Properties predicted by machine learning for materials that may not exist:

ML-r2SCAN+rVV10 run on film of NaCl(100) on Rb2CaH4(001) (remark: this method failed a lab check) finished: W_sep = 0.3 J/m2
ML-HSE06 + SOC run on MgTe/Hg0.3125Cd0.6875Te on CdTe(001) (remark: this method failed a lab check) finished: conduction band offset Ec(second layer) − Ec(first layer) = -1.4 eV
ML-r2SCAN run on Rb4TlY3O8 (P2_1/m) finished: hole effective mass mp* = 3.0 m₀
ML-r2SCAN run on CsMgSb(11-24) slab (P6_3/mmc) finished: ionization potential (IP) = 3.4 eV
ML-r2SCAN, quasi-harmonic to first order run on MgZr7 (Fm-3m) finished: r2SCAN-calculated average linear thermal expansivity at T = 300 K = 8 ppm/K
ML-r2SCAN run on Tl3Al2TiO8 (P-3m1) finished: me* = 1.2 m₀
ML-r2SCAN run on HfPdCu4 (F-43m) finished: enthalpy of formation = -0.3 eV per atom
ML-r2SCAN run on Al5Pd4Ni (R-3m) finished: compression modulus = 164 GPa
ML-r2SCAN+rVV10 run on film of LaRh2(110) on HfSiO4(100) (remark: this method failed a lab check) finished: W_sep = 1.6 J/m2
ML-r2SCAN run on bismuth in silver at 750 K finished: Gibbs free energy of grain boundary segregation = -0.3 eV
ML-r2SCAN run on Na2Eu2B4O9 (I2_12_12_1), neutral V_{O} center, oxygen-rich environment finished: E_form = 5.8 eV
ML-r2SCAN and HSE06 run on ZnMo2O7 (P2_1) finished: ion-clamped dielectric constant = 3.0
ML-r2SCAN with HSE06's shift run on glassy boron phosphorus aluminum oxide (B0.74P0.2Al0.06O1.7) (remark: a learned potential made the glass; this method failed a lab check) finished: predicted optical gap E_opt from Tauc extrapolation = 7.7 eV
ML-r2SCAN run on Lu17Al6CrO36 (P1), (011) surface finished: ionization potential (IP) = 4.7 eV
ML-r2SCAN run on interface between W3Ag and amorphous ZrO2 (remark: a learned potential made the glass) finished: work of separation W_sep without relaxation = 1.6 J/m2
ML-r2SCAN+rVV10 run on film of NaHoS2(0001) on Ca4Bi2O(001), coincidence cell 2 (remark: this method failed a lab check) finished: W_sep = 0.6 J/m2
ML-r2SCAN+rVV10 run on amorphous Ge51B40Sb9 oxide (remark: a learned potential made the glass) finished: ρ = 3.3 g cm⁻³
ML-r2SCAN run on Ni2Ag7 (Cmcm), neutral Ni vacancy, Ni-rich finished: E_form = 0.5 eV
ML-r2SCAN+rVV10 run on film of NbTe4(100) on Ag(110) (remark: this method failed a lab check) finished: W_sep = 1.0 J/m2
ML-r2SCAN+rVV10 with HSE06 band edges run on Fm-3m Rb2O(111) on I41/amd YPO4(100) finished: valence band offset Ev(film) − Ev(substrate) = 5.1 eV
ML-r2SCAN run on Y6SeO12 (R-3), single Y ↔ Se site swap, charge: 0 finished: antisite pair formation energy (nearby sites) = 2.3 eV
ML-r2SCAN run on La4HfN5 (I4/m), neutral V_{N} center, nitrogen-rich environment finished: E_form = 3.4 eV
ML-r2SCAN run on BiMgS2Br (C2/m), 300 K finished: isotopically pure lattice thermal conductivity = 1.5 W/m-K
ML-r2SCAN run on ZnInO(YO3) (Pnma), (013) surface finished: ionization potential (IP) = 5.8 eV
ML-HSE06 run on RbAt·2H2O (P-1) finished: predicted energy band gap = 4.0 eV
ML-r2SCAN run on NpF3 (P6_3/mmc) finished: me* = 32 m₀
ML-r2SCAN run on interface between crystalline TaZrC2 and amorphous ZrO2 (remark: a learned potential made the glass) finished: work of separation W_sep without relaxation = 2.1 J/m2
ML-r2SCAN+rVV10 run on monolayer WSSe (S side down) supported on Ag(100) finished: ideal work of separation (unrelaxed) = 0.7 J/m2
ML-r2SCAN+rVV10 with HSE06 band edges run on Al4CO4(010)/Zn3Mo2O9(001) finished: valence band offset Ev(film) − Ev(substrate) = 0.2 eV
ML-r2SCAN run on BiSb7Te12 (P21/m), at 300 K finished: isotopically pure lattice thermal conductivity = 0.9 W/m-K
ML-r2SCAN+U+rVV10 run on Na3Li3Ge4Cl16 (P1) finished: modulus of elasticity in shear = 6 GPa
ML-HSE06 run on Cs2K3NpO6(201) slab (C2/m), from the bulk band edges finished: ionization potential (IP) = 3.9 eV